Formula & Space group & Case & Theory & Result \\
\hline
Cu4Rh7Ge6 & Im-3m & (211) surface & an ML model of the study of adsorption in HSE06+D4 (starting from r2SCAN+rVV10's structures) & adsorption energy ΔE_S calculated with HSE06+D4 -1.71 eV \\
ScGa & Pm-3m, cubic & (211) slab & ML-RPBE & RPBE adsorption energy of H -0.60 eV \\
Er2OsAl4Ge2 & I4/mmm & (001) surface & ML-DFT-r2SCAN & Cl adsorption energy (r2SCAN) -2.27 eV \\
Ni2In & P4/nmm, tetragonal & (103) slab & ML-RPBE & OH adsorption energy (RPBE) 0.11 eV \\
TiNb5C4 & C2/m & (001) surface & ML-RPBE & RPBE adsorption energy of O -2.53 eV \\
V3Re4N5 & P-6m2, hexagonal & (0001) slab & an ML model of the study of adsorption in HSE06 (starting from r2SCAN's structures) & ΔE_ads(OH) at the HSE06 level -0.26 eV \\
PtCu3Ag4 & P4/mmm & (104) surface & ML-BEEF-vdW, on RPBE's structures & BEEF-vdW sulfur adsorption energy E_ads -1.14 eV \\
Ni6Cd2TlGe2 & P-1, triclinic & (10-3) slab & ML-BEEF-vdW, on RPBE's structures & BEEF-vdW hydrogen adsorption energy E_ads -0.45 eV \\
Pt3SiO8 & C222 & (111) surface & ML-RPBE & RPBE adsorption energy of O 2.01 eV \\
UIr2Sn & P6_3/mmc, hexagonal & (10-12) slab & ML-RPBE & RPBE adsorption energy of S -1.83 eV \\
Ag3Te2 & P-3m1, trigonal & (0001) slab & ML-BEEF-vdW, on RPBE's structures & adsorption energy ΔE_ads of CO calculated with the BEEF-vdW functional -0.14 eV \\
Ni3Nb7O20 & R3m & (11-20) surface & ML-RPBE & RPBE adsorption energy of Cl -0.98 eV \\
Sr4Hf3O10 & I4/mmm & (001) surface & an ML model of the study of adsorption in HSE06+D4 (starting from r2SCAN's structures) & adsorption energy ΔE_F calculated with HSE06+D4 0.81 eV \\
La21Eu3Cr8As40 & P3, trigonal & (01-12) slab & ML-RPBE & CO adsorption energy (RPBE) -0.83 eV \\
Nb6GaC4 & Cmcm & (001) surface & ML-BEEF-vdW, on RPBE's structures & BEEF-vdW hydrogen adsorption energy E_ads -1.03 eV \\
Cs2GeW3O12 & R-3m, rhombohedral & (0001) slab & ML-RPBE & RPBE adsorption energy of H -0.27 eV \\
Mn2Ga6P & P222_1, orthorhombic & (100) slab & ML-RPBE & RPBE adsorption energy of H -0.08 eV \\
Hf4PdO2 & I4/mcm, tetragonal & (110) slab & ML-DFT-r2SCAN & r²SCAN adsorption energy of CO -2.97 eV \\
Ca2NiAg & Amm2 & (102) surface & an ML model of the study of adsorption in HSE06+D4 (starting from r2SCAN's structures) & ΔE_ads(CO) at the HSE06-D4 level -2.11 eV \\
La12FeCoSn2Pb2 & P4/mbm, tetragonal & (100) slab & ML-RPBE & RPBE adsorption energy of O -3.00 eV \\
Rh3ZnB & Pm-3m, cubic & (210) slab & an ML model of the study of adsorption in HSE06+D4 (starting from r2SCAN+rVV10's structures) & ΔE_ads(CO) at the HSE06-D4 level -2.43 eV \\
ZrTa2N & Cmmm, orthorhombic & (100) slab & an ML model of the study of adsorption in HSE06 (starting from r2SCAN's structures) & E_ads(H) from HSE06 -1.23 eV \\
Zr2O2Te & I4/mmm & (103) surface & an ML model of the study of adsorption in HSE06 (starting from r2SCAN's structures) & ΔE_ads(OH) at the HSE06 level -1.72 eV \\
Ag2RhAlO4 & P-3m1, trigonal & (10-10) slab & ML-RPBE & RPBE adsorption energy of N 2.21 eV \\